Learned estimates of DFT results for materials that may not exist.

At the ML-DFT (r2SCAN) level, the neutral O vacancy in copper strontium hafnium oxide (Cu7SrHf8O24) in I4mm, tetragonal (O-rich) shows a formation energy of 2.53 eV.

According to ML-DFT (r2SCAN), the neutral vanadium vacancy in vanadium tin carbide (V3SnC) in Cmcm, orthorhombic (V-rich) has a formation energy of 2.14 eV.